Predictions of a model fitted to DFT for materials that may not exist

Task: estimate the ML-DFT (r2SCAN) result for SrIn2Zn3 in P4/mmm.
Answer: absorptive part ε2 of the complex permittivity for 633 nm light 25.3

Task: estimate the ML-DFT (r2SCAN) result for YTiN2 in Pmma.
Answer: atomic volume 12.2 A^3/atom

Task: estimate the ML-r2SCAN+rVV10 result for amorphous P3Se78S19 (remark: a learned potential made the glass).
Answer: mean nearest-neighbour bond distance 2.297 angstrom

Q: What does ML-r2SCAN+rVV10 give for Cs5HI4 in P4/m?
A: The predicted Eg^dir (with SOC) is 3.52 eV.

Task: estimate the ML-DFT (r2SCAN) result for CuSc5O8 in F-43m.
Answer: ∂Eg/∂p 1 meV/GPa

Task: estimate the ML-r2SCAN+rVV10 result for C4H4BrF2NaO3 in C2/c.
Answer: specific heat at constant volume at 298 K 0.760 J/g·K

Task: estimate the ML-r2SCAN+rVV10 result for AlTaMoO6 in Cmmm.
Answer: Young's modulus E 307 GPa

Task: estimate the ML-DFT (r2SCAN) result for Y3Co4Ga4 in I-43m.
Answer: 650 nm reflectance 50.7 %

Task: estimate the ML-DFT (r2SCAN) result for SrHfRh2 in P4/mmm.
Answer: product of resistivity and electron mean free path along the most favourable axis 14.9 ×10⁻¹⁶ Ω m²

Task: estimate the ML-DFT (r2SCAN) result for Tb3Al12Pd10Pt8 in P-42_1m.
Answer: atomic volume 16.0 A^3/atom

Task: estimate the ML-DFT (r2SCAN) result for CdAsN in I212121.
Answer: electron DOS effective mass 0.45 m₀

Q: What does ML-r2SCAN+rVV10 give for Y4PS3 in I4/mmm?
A: The product of electrical resistivity ρ and carrier mean free path λ is 13.9 ×10⁻¹⁶ Ω m².

Q: What does ML-DFT (r2SCAN) give for V3NiP4 in Pm?
A: The C33 is 266 GPa.

Q: What does ML-DFT (r2SCAN) give for Pt4Cu in R-3m?
A: The product of electrical resistivity ρ and carrier mean free path λ is 5.62 ×10⁻¹⁶ Ω m².

Q: What does ML-r2SCAN+U give for Pb2FeMoO6 in C2/m?
A: The elastic anisotropy index Aᵁ is 0.94.

Q: What does ML-r2SCAN shifted to the HSE06 gap give for MnP4 in C2221?
A: The limiting efficiency of a 0.5-micrometre-thick solar cell based on the direct absorption spectrum is 21.5 %.